Machine-learning estimates, not calculations

TbZn(110) [Pm-3m] covered by Ni3C(01-12) [R-3c] by ML-r2SCAN+rVV10 -> work of separation 3.67 J/m²
KHgF3(110) [Pm-3m] covered by SrAl4O7(001) [C2/c] by ML-r2SCAN+rVV10 -> work of separation 2.18 J/m²
PbSe(111) [Fm-3m] covered by HfO2(010) [Pbca] by ML-r2SCAN+rVV10 -> work of separation 0.54 J/m²
CsGeI3(11-20) [R3m] covered by NiFe2O4(100) [Imma] [spinel (110)] by ML-r2SCAN+rVV10 -> work of separation 0.56 J/m²
Pm-3m BaNbO3(110) on P63/mmc V2AlC(0001) by ML-r2SCAN+rVV10 -> work of separation 2.43 J/m²
SiTe2(0001) [P-3m1] covered by Pt2Si3(0001) [P6_3/mmc] by ML-r2SCAN+rVV10 -> work of separation 1.84 J/m²
LaSn3(111) [Pm-3m] covered by LaPb3(111) [Pm-3m] by ML-r2SCAN+rVV10 -> work of separation 1.42 J/m²
P42/n Zr3Si(100) on Pa-3 FeS2(100) by ML-r2SCAN+rVV10 (remark: this method failed a lab check: work of separation) -> work of separation 3.31 J/m²
YbPd(110) [Pm-3m] covered by Nb2AlC(10-10) [P6_3/mmc] by ML-r2SCAN+rVV10 -> work of separation 1.91 J/m²
YRh2(110) [Fd-3m] covered by PtTe2(0001) [P-3m1] by ML-r2SCAN+rVV10 -> work of separation 1.95 J/m²
TmAu(110) [Pm-3m] covered by YSi2(001) [I4_1/amd] by ML-r2SCAN+rVV10 -> work of separation 2.38 J/m²
ZnSe(111)A [F-43m] covered by Pt2Si(101) [I4/mmm] by ML-r2SCAN+rVV10 (remark: this method failed a lab check: work of separation) -> work of separation 1.25 J/m²